| Formula | Functional | Remark | Work of separation [J/m²] |
|---|---|---|---|
| Cr(110) on Bi2O3(010) (bismite structure) | ML-r2SCAN+rVV10 | this method failed a lab check | 2.05 |
| Ga(010) on a WSi<sub>2</sub>(101) substrate | ML-r2SCAN+rVV10 | this method failed a lab check | 2.33 |
| NiAl(110) on an InTaO<sub>4</sub>(010) substrate | ML-r2SCAN+rVV10 | this method failed a lab check | 1.49 |
| Mg(0001) on a Zr-terminated SrZrO<sub>3</sub>(010) substrate | ML-r2SCAN+rVV10 | this method failed a lab check | 0.86 |
| Re(0001) on a rutile-type SiO<sub>2</sub>(100) substrate | ML-r2SCAN+rVV10 | this method failed a lab check | 0.57 |
| Fe(110) on a NbB(010) substrate | ML-r2SCAN+rVV10 | this method failed a lab check | 4.49 |
| Os(0001) on a Li<sub>3</sub>PO<sub>4</sub>(110) substrate | ML-r2SCAN+rVV10 | this method failed a lab check | 0.67 |
| Ba(110) on TiSi-ended Ti5Si3(0001) (Mn5Si3 structure) | ML-r2SCAN+rVV10 | this method failed a lab check | 1.71 |
| Cu3Au(111) on N-ended MoN(11−20) (δ-MoN structure) | ML-r2SCAN+rVV10 | this method failed a lab check | 1.40 |
| CuPd(110) on IrO2(101) (rutile structure) | ML-r2SCAN+rVV10 | this method failed a lab check | 2.30 |
| Pt<sub>3</sub>Sn(111) on a ZrSiO<sub>4</sub>(100) substrate | ML-r2SCAN+rVV10 | this method failed a lab check | 0.82 |
| Au(001) on a Ta<sub>2</sub>O<sub>5</sub>(100) substrate | ML-r2SCAN+rVV10 | this method failed a lab check | 0.65 |